Output of a DFT surrogate for materials that may not exist (not first-principles results).

When orthorhombic La₄Sb₃As [Cmmm] is calculated with ML-DFT-HSE06, the estimated bandgap is 0.00 eV. We ran ML-DFT-HSE06 on orthorhombic MnIn₂Hf₂S₆ [Fmm2] and found that its estimated bandgap is 1.19 eV. When tetragonal RbCa₂O(SbO₄) [I4/mcm] is calculated with ML-DFT-HSE06, the estimated bandgap is 3.58 eV. When monoclinic Cs₂Ag₂MgAs₂ [C2/m] is calculated with ML-DFT-HSE06, the estimated bandgap is 1.92 eV.